| Crystal | Theory | Modulus of rigidity (G) [GPa] |
|---|---|---|
| wurtz-kesterite SnZnLi2Se4 | ML-r2SCAN+U+rVV10 | 16.0 |